Machine-learning estimates, not calculations

At the estimated HSE06 level, a pair made of an interstitial Fe atom and substitutional Al on the Si site in α-quartz silica (remark: shallow levels aren't counted) shows a trap level E_t − E_v (+1/0) of 2.97 eV. According to ML-HSE06, interstitial Li next to interstitial Mn in diamond cubic Si (Fd-3m) (remark: shallow levels aren't counted) has a trap level E_t − E_v (+2/+1) of 0.62 eV. At the estimated HSE06 level, a pair made of substitutional Cl on the O site and substitutional Ca on the Al site in θ-alumina (C2/m, No. 12) (remark: shallow levels aren't counted) shows a trap level E_t − E_v (+2/+1) of 0.21 eV. At the ML-estimated HSE06 level, a pair made of substitutional Sn on the Si site and substitutional Sc on the Si site in sinoite (disilicon dinitride oxide) (remark: shallow levels aren't counted) shows a trap level E_t − E_v (0/−1) of 1.14 eV. According to ML-estimated HSE06, a pair made of substitutional Ti on the Hf site and substitutional Sr on the Hf site in HZO (Pc, No. 7) (chemically ordered alloy) (remark: shallow levels aren't counted) has a trap level E_t − E_v (+1/0) of 0.64 eV. According to surrogate HSE06, a pair made of an O self-interstitial and an interstitial Cu atom in baddeleyite-type hafnium oxide (remark: shallow levels aren't counted) has a trap level E_t − E_v (+3/+2) of 0.64 eV. According to ML-HSE06, a pair made of substitutional Zn on the Ga site and substitutional Re on the Ga site in gallium nitride (remark: shallow levels aren't counted) has a trap level E_t − E_v (+1/0) of 2.04 eV. According to ML-HSE06, a pair made of substitutional Sc on the Si site and substitutional Cl on the C site in 4H-silicon carbide (remark: shallow levels aren't counted) has a trap level E_t − E_v (0/−1) of 2.84 eV. According to ML-estimated HSE06, Mn on Al's site next to a vacancy of Al in wurtzite AlN (P63mc) (remark: shallow levels aren't counted) has a trap level E_t − E_v (−1/−2) of 2.49 eV. According to estimated HSE06, a pair made of substitutional Zn on the Ge site and substitutional Mo on the Ge site in hexagonal germanium dioxide (remark: shallow levels aren't counted) has a trap level E_t − E_v (0/−1) of 4.03 eV.